MoN(10-10)/Hg2GeSe4(001) Schottky contact by ML-r2SCAN+rVV10 with HSE06 band edges (remark: this method failed a lab check) => ΦBn 0.05 eV
In(101)/AlTaO4(010) Schottky contact by ML-r2SCAN+rVV10 with HSE06 band edges (remark: this method failed a lab check) => ΦBn 1.06 eV
Bi(01-12)/RbTmS2(10-14) Schottky contact by ML-r2SCAN+rVV10 with HSE06 band edges (remark: this method failed a lab check; 4f levels left out) => ΦBn 1.51 eV
Cu3Au(111)/YAlO3(110) Schottky contact by ML-r2SCAN+rVV10 with HSE06 band edges (remark: this method failed a lab check) => ΦBn 3.46 eV
NdHg(100)/Bi2O2Se(103) Schottky contact by ML-r2SCAN+rVV10 with HSE06 band edges (remark: this method failed a lab check; 4f levels left out) => ΦBn -0.58 eV
Ni3Sn4(100)/MgGeP2(110) Schottky contact by ML-r2SCAN+rVV10 with HSE06 band edges (remark: this method failed a lab check) => ΦBn 1.06 eV
Mo2B(211)/ZnWO4(010) Schottky contact by ML-r2SCAN+rVV10 with HSE06 band edges (remark: this method failed a lab check) => ΦBn 0.38 eV
I4/mmm In(110) on Fm-3m KI(110) by ML-r2SCAN+rVV10 with HSE06 band edges (remark: this method failed a lab check) => ΦBn 2.20 eV
δ-NbN(100)/K2PtS2(011) Schottky contact, coincidence cell 2 by ML-r2SCAN+rVV10 with HSE06 band edges (remark: this method failed a lab check) => ΦBn 0.50 eV
YPt2(110)/hexagonal BaTe(10-10) Schottky contact by ML-r2SCAN+rVV10 with HSE06 band edges (remark: this method failed a lab check) => ΦBn 0.70 eV
Imm2 Cu2GeTe3(010) on Fm-3m PbSe(110) by ML-r2SCAN+rVV10 with HSE06 band edges (remark: this method failed a lab check) => ΦBn -0.11 eV
Nb3Ge(100)/Sm2O2Te(103) Schottky contact by ML-r2SCAN+rVV10 with HSE06 band edges (remark: this method failed a lab check; 4f levels left out) => ΦBn 0.48 eV
V(110)/CdCN2(01-12) Schottky contact by ML-r2SCAN+rVV10 with HSE06 band edges (remark: this method failed a lab check) => ΦBn 1.27 eV
ThTe(110)/Cu3VS4(100) Schottky contact by ML-r2SCAN+rVV10 with HSE06 band edges (remark: this method failed a lab check) => ΦBn 0.56 eV
TiAl(001)/Ba2HfS4(001) Schottky contact by ML-r2SCAN+rVV10 with HSE06 band edges (remark: this method failed a lab check) => ΦBn -1.05 eV
SiTe2(0001)/Cu3TaS4(110) Schottky contact by ML-r2SCAN+rVV10 with HSE06 band edges (remark: this method failed a lab check) => ΦBn 2.18 eV